Estimated by a model fitted to DFT

surrogate DFT-HSE06 gives a complex of a substitutional sulfur atom and an interstitial chromium atom in silicon (remark: shallow levels aren't counted) a transition level above valence band (+1/0) of 0.97 eV.